1. MoO2 in P63/mmc, Po on O's site: ML-r²SCAN+rVV10 with HSE06 band edges (remark: further charges may be stable) E(1+/0) - E_VBM 0.58 eV
2. zirconium germanate in I41/a, C on the O site (C_O): ML-r²SCAN with HSE06 band edges (remark: further charges may be stable) E(1+/0) - E_VBM 2.89 eV
3. B1 Rb3 Sb2 in C2/c, Al on the B site (Al_B): ML-HSE06 (remark: further charges may be stable) E(1+/0) - E_VBM 0.01 eV
4. TiAs2O7 in C2/c, Ni on Ti's site: ML-r²SCAN with HSE06 band edges (remark: further charges may be stable) E(1+/0) - E_VBM 0.96 eV
5. Cd5 O1 S4 in I-4m2, Tb on the Cd site (Tb_Cd): ML-HSE06 (remark: further charges may be stable; 4f levels left out) E(1+/0) - E_VBM 1.73 eV
6. YGa3N4 in Cm, substitutional Mn impurity at the Y site: ML-HSE06 (remark: further charges may be stable) E(1+/0) - E_VBM 1.12 eV
7. strontium magnesium fluoride in Cmc21, S on the F site (S_F): ML-HSE06 (remark: further charges may be stable) E(1+/0) - E_VBM 3.65 eV
8. iridium disulfide in Pnma, Br on the S site (Br_S): ML-HSE06 (remark: further charges may be stable) E(1+/0) - E_VBM 1.07 eV